# Values estimated by a neural network for possibly hypothetical materials (not simulated directly)

| Compound | Space group | System | Theory | Remark | Result |
|---|---|---|---|---|---|
| Y<sub>2</sub>CuO<sub>4</sub> (yttrium copper oxide) | I4/mmm | V<sub>Y</sub><sup>×</sup>, Y-rich | ML-r²SCAN | - | formation energy 12.29 eV |
| Ca<sub>8</sub>Mn<sub>15</sub>SiBP<sub>15</sub> | P1 | boron vacancy diffusion, ion charge: 3, path: the easiest | ML-HSE06 on a learned potential's paths | - | migration barrier 2.01 eV |
| Al<sub>2</sub>Cr<sub>3</sub>FeI<sub>12</sub>Cl<sub>4</sub>(110) slab | C2/m | - | ML-r2SCAN+U+rVV10 | - | ionization energy 6.05 eV |
| HfMo<sub>2</sub>–CdZnTe<sub>2</sub>(001) interface | - | - | ML-r2SCAN with HSE06 band edges | this method failed a lab check | electron barrier 0.76 eV |
| BaRh<sub>2</sub>Si<sub>2</sub> (barium rhodium silicide) | P4/nmm | - | ML-r²SCAN | - | predicted band gap 0.00 eV |
| Mg<sub>2</sub>Te<sub>2</sub>As<sub>3</sub>P(100) slab | C2 | from the bulk band edges | ML-HSE06 | - | ionization energy 5.51 eV |
| amorphous SiO<sub>2</sub>–Al<sub>2</sub>O<sub>3</sub>–TiO<sub>2</sub> (52.8 mol% SiO<sub>2</sub>, 22.7 mol% Al<sub>2</sub>O<sub>3</sub>, 24.5 mol% TiO<sub>2</sub>) | - | - | ML-r²SCAN | a learned potential made the glass | formation energy -3.02 eV/atom |
| ScAg–InGaAs<sub>2</sub>(110) interface | - | - | ML-r²SCAN | - | interface energy -1.06 J/m² |
| wurtz-stannite Ag<sub>2</sub>CdSiS<sub>4</sub> | - | Cu<sub>Cd</sub>, in the growth that favours it most | ML-r2SCAN with HSE06 band edges | further charges may be stable | formation energy with Fermi level in mid gap -0.01 eV |
| In<sub>0.0625</sub>Al<sub>0.4375</sub>Ga<sub>0.5</sub>As<sub>0.6875</sub>Sb<sub>0.3125</sub>/In<sub>0.9375</sub>Al<sub>0.0625</sub>As<sub>0.5</sub>P<sub>0.5</sub> heterojunction, (110) orientation, at the in-plane lattice constant of InP | - | - | ML-HSE06 with spin–orbit coupling | this method failed a lab check | hole barrier from the first layer into the second 0.28 eV |
| amorphous Ta<sub>2</sub>O<sub>5</sub>–TiO<sub>2</sub>–ZrO<sub>2</sub> (43.9 mol% Ta<sub>2</sub>O<sub>5</sub>, 46 mol% TiO<sub>2</sub>, 10.1 mol% ZrO<sub>2</sub>) | - | - | ML-r²SCAN | a learned potential made the glass | static dielectric constant 22.0 |
| ZnAlAsSe | Pmm2 | temperature: 300 | ML-r²SCAN | - | mean lattice thermal conductivity with one isotope of each element at 300 K by the Boltzmann equation in r2SCAN 16.7 W/(m K) |
| Rb<sub>3</sub>BeBr<sub>2</sub>Cl<sub>3</sub> | C2/m | - | ML-G0W0 with spin-orbit coupling | - | predicted band gap 7.64 eV |
| monolayer MoSSe (Se side down) on WSi2(110) | - | - | ML-r2SCAN+rVV10 with HSE06 band edges | this method failed a lab check | electron barrier 0.70 eV |
| AgAlSe<sub>2</sub> (silver aluminum selenide) | I-42d | F<sub>Se</sub> | ML-HSE06 | further charges may be stable | transition level above valence band (+1/0) 1.76 eV |
| SrNd<sub>2</sub>O<sub>4</sub> (strontium neodymium oxide) | Fd-3m | (210) surface | ML-r²SCAN | - | surface energy 1.13 J/m2 |
| rhombohedral CaPtF<sub>6</sub>(01-12) on orthorhombic Rb<sub>2</sub>S<sub>3</sub>(110) | - | - | ML-r2SCAN+rVV10 with HSE06 band edges | - | valence offset (film less substrate) -3.53 eV |
| amorphous Ge<sub>51</sub>Si<sub>19</sub>Se<sub>30</sub> (at.%) | - | - | ML-r2SCAN with HSE06's shift | a learned potential made the glass; this method failed a lab check | predicted Tauc gap 0.81 eV |
| Fe<sub>3</sub>NiP<sub>3</sub> (iron nickel phosphide) | Pnma | - | ML-r²SCAN | - | shear modulus 101 GPa |
| amorphous Sc0.7Zn0.3O1.35 on GaN | - | - | ML-r2SCAN with hybrid band edges | a learned potential made the glass; this method failed a lab check | electron barrier 1.24 eV |
| amorphous Ba10Se90 | - | - | ML-r2SCAN with HSE06's shift | a learned potential made the glass; this method failed a lab check | predicted Tauc gap 1.49 eV |
| amorphous S oxynitride with 37% N | - | - | ML-r²SCAN | a learned potential made the glass | formation energy -1.37 eV/atom |
| Ba<sub>4</sub>TeS<sub>3</sub> | Pmmm | - | ML-r2SCAN and r2SCAN+rVV10 | - | electronic permittivity 4.71 |
| I41md TaAs(001) on P4/mbm Ta3B2(110) | - | - | ML-r2SCAN+rVV10 | this method failed a lab check | work of separation 5.50 J/m² |